Machine-learning estimates, not calculations

According to surrogate r²SCAN+rVV10, a Fe(100)/Cu$_2$CdSnTe$_4$(001) stack (remark: this method failed a lab check: work of separation) has a separation work of 2.03 J/m2. According to surrogate r²SCAN+rVV10, a FeAl$_3$Si$_2$(001)/YInO$_3$(10$\bar{1}$0) stack (remark: this method failed a lab check: work of separation) has a separation work of 3 J/m2. At the surrogate r²SCAN+rVV10 level, Pnma Pt3Ge2(100) on Fm-3m LiI(110) (remark: this method failed a lab check: work of separation) shows a separation work of 0.92 J/m2. At the surrogate r²SCAN+rVV10 level, a LiPb(10$\bar{1}$1)/Ta$_2$GaC(0001) stack shows a separation work of 2.65 J/m2. According to surrogate r²SCAN+rVV10, Sn(100) on Ti5Si3(10−10) (Mn5Si3 structure) (remark: this method has passed no lab check, and failed one on pairs that react) has an ideal work of separation (W$_{sep}$) of 1.97 J/m2. According to surrogate r²SCAN+rVV10, a NiB(010)/W$_2$B(211) stack has a separation work of 4.19 J/m2. At the surrogate r²SCAN+rVV10 level, I4/m Ti5Se4(100) on I4/mcm W5Si3(110) shows a separation work of 1.74 J/m2. At the surrogate r²SCAN+rVV10 level, Pm-3m TiTc(110) on R-3c LaAlO3(11-20) (remark: this method failed a lab check: work of separation) shows a separation work of 2.08 J/m2. According to surrogate r²SCAN+rVV10, an YGe$_3$(010)/InGa$_3$N$_4$(010) [wurtzite (11-20)] stack (remark: this method failed a lab check: work of separation) has a separation work of 2.73 J/m2. At the surrogate r²SCAN+rVV10 level, a Nb$_4$N$_5$(100)/Ni$_3$Ge(100) stack shows a separation work of 3.37 J/m2. At the surrogate r²SCAN+rVV10 level, a MoN(11$\bar{2}$0)/Ac(110) stack shows a separation work of 2.35 J/m2. At the surrogate r²SCAN+rVV10 level, C2/m TaSb2(20-1) on C2/c SrGa4O7(100) (remark: this method failed a lab check: work of separation) shows a separation work of 1.07 J/m2.